HfSi (210) (FeB type)–Re (0001) interface / ML-r²SCAN+rVV10 (remark: this method failed a lab check) / work of separation (WoS) 4.10 J/m^2